ML estimates for known or invented materials:

Task: estimate the ML-r²SCAN result for FNb3Pb5S12 (Cmc21, orthorhombic).
Answer: cohesion energy 4.3 eV/atom

Task: estimate the ML-r2SCAN+rVV10 result for AlY2 (P63/mmc, hexagonal).
Answer: cohesion energy 4.5 eV/atom

Task: estimate the ML-r²SCAN result for GeNb3Rh4Ru5Zn7 (R-3, rhombohedral).
Answer: cohesion energy 4.7 eV/atom

Q: What does ML-r2SCAN+rVV10 give for Cl20H2K3NpRb4Y2 (P-1, triclinic)?
A: The cohesion energy is 3.7 eV/atom.

Q: What does ML-r²SCAN give for Mg5Ru6Ta (Amm2, orthorhombic)?
A: The cohesion energy is 4.6 eV/atom.

Q: What does ML-r2SCAN+rVV10 give for Ag3O4Rb10 (R-3m, rhombohedral)?
A: The cohesion energy is 2.4 eV/atom.

Q: What does ML-r2SCAN+rVV10 give for In3Se4 (P-3m1, trigonal)?
A: The cohesion energy is 3.3 eV/atom.

Task: estimate the ML-r²SCAN result for Ir6P4Y (P-6m2, hexagonal).
Answer: cohesion energy 6.2 eV/atom

Task: estimate the ML-r²SCAN result for Ag2Al12Be2Mn7O36Sc (P1, triclinic).
Answer: cohesion energy 5.8 eV/atom

Q: What does ML-r2SCAN+rVV10 give for Cs2KGdBr6 (Fm-3m)?
A: The cohesion energy is 3.6 eV/atom.

Task: estimate the ML-r²SCAN result for NbAs (P63/mmc).
Answer: cohesion energy 5.4 eV/atom

Task: estimate the ML-r2SCAN+rVV10 result for Ag3Ba2Ca2Na (P-4m2, tetragonal).
Answer: cohesion energy 2.6 eV/atom

Q: What does ML-r2SCAN+rVV10 give for La2CuFe (P63/mmc)?
A: The cohesion energy is 4.3 eV/atom.

Task: estimate the ML-r²SCAN result for Nb2O13Se4 (Pc, monoclinic).
Answer: cohesion energy 4.7 eV/atom

Q: What does ML-r²SCAN give for Be3Cu (P-4m2, tetragonal)?
A: The cohesion energy is 3.9 eV/atom.

Q: What does ML-r²SCAN give for ordered Mg0.5Zn0.5Cu (I4/mmm, tetragonal)?
A: The cohesion energy is 2.8 eV/atom.

Task: estimate the ML-r²SCAN result for β′-Cu4Ti.
Answer: cohesion energy 4.1 eV/atom

Task: estimate the ML-r2SCAN+rVV10 result for La2Y2SbP2N (C2/m).
Answer: cohesion energy 5.7 eV/atom

Task: estimate the ML-r²SCAN result for In3La3ZnZr2 (P-62m, hexagonal).
Answer: cohesion energy 3.9 eV/atom

Q: What does ML-r²SCAN give for IrMgRuV (Fm-3m, cubic)?
A: The cohesion energy is 5.4 eV/atom.

Task: estimate the ML-r²SCAN result for Cu3Pd41Ru7Sb14 (P4/mmm, tetragonal).
Answer: cohesion energy 4.3 eV/atom

Task: estimate the ML-r²SCAN result for RaRbS4Ta (Pnma, orthorhombic).
Answer: cohesion energy 4.9 eV/atom

Task: estimate the ML-r²SCAN result for HfO48Pb15Zr16 (Cm, monoclinic).
Answer: cohesion energy 6.2 eV/atom

Q: What does ML-r²SCAN give for Ge4Ho3Si4 (C2/m, monoclinic)?
A: The cohesion energy is 4.7 eV/atom.

Q: What does ML-r²SCAN give for B3LiNaSi (P63mc, hexagonal)?
A: The cohesion energy is 4.4 eV/atom.

Task: estimate the ML-r²SCAN result for HLa4Se3 (R-3m, rhombohedral).
Answer: cohesion energy 5.1 eV/atom

Task: estimate the ML-r²SCAN result for Sr3Cu2Ge5PtW (Pmmm).
Answer: cohesion energy 4.3 eV/atom

Q: What does ML-r²SCAN give for NbNiSb (P-62m, hexagonal)?
A: The cohesion energy is 4.7 eV/atom.

Q: What does ML-r²SCAN give for MnNb2S4Sc4Te5 (C2/m, monoclinic)?
A: The cohesion energy is 4.8 eV/atom.

Q: What does ML-r²SCAN give for LuNi (Pnma, orthorhombic)?
A: The cohesion energy is 4.9 eV/atom.

Q: What does ML-r²SCAN give for Au2SiY (Cmcm, orthorhombic)?
A: The cohesion energy is 4.6 eV/atom.

Q: What does ML-r2SCAN+rVV10 give for Br5CuK3 (Ibam, orthorhombic)?
A: The cohesion energy is 3.0 eV/atom.